Estimates for ideal, clean interfaces

Pa-3 PdSb2(100) on P4/nmm LaSF(001) / ML-r2SCAN+rVV10 (remark: this method failed a lab check: work of separation) / ideal work of separation 0.47 J/m²
P-3m1 Nd2O2Se(01-11) on Fm-3m BaO(100) / ML-r2SCAN+rVV10 / ideal work of separation 0.77 J/m²
hexagonal NiAs(10-10)/orthorhombic Si2N2O(110) / ML-r2SCAN+rVV10 (remark: this method failed a lab check: work of separation) / ideal work of separation 1.27 J/m²
orthorhombic OsP2(001)/orthorhombic LaInO3(110) / ML-r2SCAN+rVV10 / ideal work of separation 2.02 J/m²
Fdd2 Ba3P4(010) on Fm-3m NaCl(100) / ML-r2SCAN+rVV10 / ideal work of separation 0.29 J/m²
orthorhombic LaAsTe(101)/orthorhombic AgCd2GaS4(010) / ML-r2SCAN+rVV10 / ideal work of separation 0.87 J/m²
Pmmn Cu3Sn(001) on R-3m Pt2Te3(0001) / ML-r2SCAN+rVV10 / ideal work of separation 0.66 J/m²
orthorhombic LaRh(010)/cubic YPt3(100) / ML-r2SCAN+rVV10 / ideal work of separation 3.76 J/m²
cubic TbZn(110)/tetragonal Hf3Te2(001) / ML-r2SCAN+rVV10 / ideal work of separation 1.21 J/m²
YOF(0001) (rhombohedral oxyfluoride structure) with an Al(001) overlayer / ML-r2SCAN+rVV10 (remark: this method failed a lab check: a work of adhesion's change between two substrates) / ideal work of separation 0.28 J/m²
I41/amd YSi2(001) on Fd-3m ZrW2(110) / ML-r2SCAN+rVV10 / ideal work of separation 4.25 J/m²
hexagonal MoC(11-20)/trigonal Er2O2Se(01-11) / ML-r2SCAN+rVV10 (remark: this method failed a lab check: work of separation) / ideal work of separation 1.44 J/m²
Ti(0001) on VN(001) (rock salt structure) / ML-r2SCAN+rVV10 (remark: this method has passed no lab check, and failed one on pairs that react) / ideal work of separation 3.91 J/m²
tetragonal MoB(001)/cubic TiC(100) / ML-r2SCAN+rVV10 / ideal work of separation 4.4 J/m²
orthorhombic Ti6Ge5(110)/cubic BN(110) / ML-r2SCAN+rVV10 (remark: this method failed a lab check: work of separation) / ideal work of separation 1.52 J/m²
cubic YSe(100)/orthorhombic Cu3Al(021) / ML-r2SCAN+rVV10 / ideal work of separation 1.87 J/m²